{"compound": "Pb7Ti3O20", "space_group": "P-1", "method": "ML-HSE06 hybrid DFT", "estimated bandgap [eV]": 1.6}
{"compound": "a-Mg₁₇Se₄₅Si₃₈", "method": "ML-r2SCAN+rVV10", "remark": "a learned potential made the glass", "mass per unit volume [g cm⁻³]": 3.4}
{"compound": "a-Ge₃₀Sb₁₉Te₅₁", "method": "ML-r2SCAN+rVV10", "remark": "a learned potential made the glass", "Young's modulus [GPa]": 26}
{"compound": "Pnma LaAsTe(001) on Fm-3m NdSb(100)", "method": "ML-r2SCAN+rVV10", "remark": "this method failed a lab check", "interface separation energy [J m⁻²]": 0.8}